Surrogate-model predictions

According to ML-estimated HSE, Sn on Mo's site next to W on Mo's site in 2H-MoS2 [P63/mmc] (remark: shallow levels aren't counted) has an E(0/-) - E_VBM of 0.18 eV.
At the ML-estimated HSE level, Pd on Ge's site next to Zn on Ge's site in diamond-cubic Ge [Fd-3m] shows a pairing energy for Pd_Ge (q = +1) + Zn_Ge (q = -2) → (Pd_Ge-Zn_Ge) (q = -1) (> 0 is attractive) of 0.9 eV.
According to ML-estimated HSE, a substitutional Cl impurity at the O site complexed with a Fe interstitial defect in α-aluminium oxide has a pairing energy for EF at midgap (> 0 is attractive) of -0.3 eV.
At the ML-predicted HSE level, substitutional Pd complexed with substitutional Ti in c-elemental silicon shows a pairing energy for Pd_Si (q = -1) + Ti_Si (q = 0) → (Pd_Si-Ti_Si) (q = -1) (> 0 is attractive) of 0.5 eV.
According to ML-HSE, Ag on Zr's site next to Hf on Zr's site in monoclinic ZrO2 [P21/c] has a pairing energy for Ag_Zr (q = -1) + Hf_Zr (q = 0) → (Ag_Zr-Hf_Zr) (q = -1) (> 0 is attractive) of 0.04 eV.
According to ML-HSE, a substitutional As impurity at the N site complexed with a substitutional B impurity at the Al site in wurtzite aluminium nitride [#186] (remark: shallow levels aren't counted) has an E(2+/+) - E_VBM of 1.19 eV.
At the surrogate HSE level, a substitutional Si impurity at the In site complexed with a C interstitial defect in CuAu-type InGaAs2 (atomically ordered alloy) shows a pairing energy for Si_In (q = +1) + C_i (q = 0) → (Si_In-C_i) (q = +1) (> 0 is attractive) of 0.67 eV.
At the ML-estimated HSE level, a substitutional Br impurity at the O site complexed with a substitutional Si impurity at the Hf site in baddeleyite-type hafnium dioxide shows a pairing energy for Br_O (q = 0) + Si_Hf (q = -2) → (Br_O-Si_Hf) (q = -2) (> 0 is attractive) of 1.3 eV.
At the ML-predicted r²SCAN level, Co migration by the interstitial mechanism in ZnTe [F-43m] (zinc-blende, charge +1) shows a migration barrier of 0.54 eV.
At the estimated HSE level, Ca on In's site next to Sc on Zn's site in InGaZnO4 [P2/m] (an ordered alloy) shows a pairing energy for Ca_In (q = 0) + Sc_Zn (q = +1) → (Ca_In-Sc_Zn) (q = +1) (> 0 is attractive) of 0.09 eV.
At the ML-HSE level, a substitutional Se impurity at the O site complexed with an O vacancy in hexagonal lanthanum(III) oxide [#164] (remark: shallow levels aren't counted) shows an E(2+/+) - E_VBM of 3.97 eV.
At the ML-predicted HSE level, Ge on Ti's site next to S on O's site in anatase TiO2 [I41/amd] shows a pairing energy for Ge_Ti (q = 0) + S_O (q = +2) → (Ge_Ti-S_O) (q = +2) (> 0 is attractive) of 0.43 eV.
At the surrogate HSE level, Hf on Zn's site next to N on O's site in wurtzite ZnO [P63mc] (remark: shallow levels aren't counted) shows an E(2+/+) - E_VBM of 0.09 eV.
According to ML-predicted r²SCAN, migration of the vanadium interstitial in SiGe [#216] (ordered zinc-blende, net charge 0) has a migration barrier of 1.44 eV.
At the surrogate HSE level, Ca on W's site next to P on Se's site in 2H-WSe2 [P63/mmc] (remark: shallow levels aren't counted) shows an E(-/2-) - E_VBM of 1.03 eV.
At the ML-predicted HSE level, substitutional As complexed with substitutional Li in carbon [#227] shows a pairing energy for As_C (q = +1) + Li_C (q = -2) → (As_C-Li_C) (q = -1) (> 0 is attractive) of 3.98 eV.